Surrogate-model predictions

ML-predicted HSE06 predicts that a Bi–Li defect pair (Bi<sub>Si</sub>–Li<sub>i</sub>) in elemental silicon-I (remark: shallow levels aren't counted) has a donor ionization energy (+1/0) of 0.2 eV.
surrogate HSE06 gives a Lu–Na defect pair (Lu<sub>Ga</sub>–Na<sub>Ga</sub>) in monoclinic indium gallium zinc oxide (P2/m, #10) (chemically ordered alloy) (remark: shallow levels aren't counted) an E<sub>c</sub> − ε(-1/-2) of 1.88 eV.
surrogate HSE06 predicts that a Hf–Cr defect pair (Hf<sub>Si</sub>–Cr<sub>i</sub>) in quartz (silicon(IV) oxide) (P3<sub>2</sub>21, #154) (remark: shallow levels aren't counted) has an E<sub>c</sub> − ε(+2/+1) of 5.39 eV.
ML-predicted HSE06 gives Ge on Si's site next to vanadium (V, which isn't a vacancy) on C's site in 3C-SiC (F-43m) (remark: shallow levels aren't counted) a donor ionization energy (+1/0) of 0.34 eV.
ML-estimated HSE06 predicts that an Al–Zr defect pair (Al<sub>Si</sub>–Zr<sub>Si</sub>) in hafnon (hafnium(IV) silicate) (remark: shallow levels aren't counted) has an E<sub>c</sub> − ε(-1/-3) of 0.23 eV.
ML-predicted HSE06 gives a Se–Ta defect pair (Se<sub>O</sub>–Ta<sub>La</sub>) in hexagonal lanthanum sesquioxide (remark: shallow levels aren't counted) an E<sub>c</sub> − ε(+8/+6) of 4.87 eV.
estimated HSE06 gives Re on Hf's site next to Zr on Hf's site in monoclinic HfO2 (P21/c) (remark: shallow levels aren't counted) an E<sub>c</sub> − ε(-1/-2) of 0.63 eV.
ML-HSE06 gives As on Sn's site next to Ba on Sn's site in rutile SnO2 (P42/mnm) (remark: shallow levels aren't counted) a donor ionization energy (+1/0) of 2.05 eV.
ML-HSE06 predicts that a Be–H defect pair (Be<sub>i</sub>–H<sub>i</sub>) in monoclinic gallium sesquioxide (remark: shallow levels aren't counted) has an E<sub>c</sub> − ε(+3/+1) of 0.62 eV.
surrogate HSE06 predicts that a Sc–Si defect pair (Sc<sub>B</sub>–Si<sub>B</sub>) in h-boron nitride (P6<sub>3</sub>/mmc, #194) (remark: shallow levels aren't counted) has an E<sub>c</sub> − ε(0/-1) of 1.83 eV.
surrogate HSE06 predicts that Be on C's site next to Be on C's site in C (Fd-3m) (remark: shallow levels aren't counted) has an E<sub>c</sub> − ε(0/-1) of 3.4 eV.
ML-predicted HSE06 predicts that C on O's site next to C on O's site in alpha-quartz GeO2 (P3121) (remark: shallow levels aren't counted) has a donor ionization energy (+1/0) of 2.65 eV.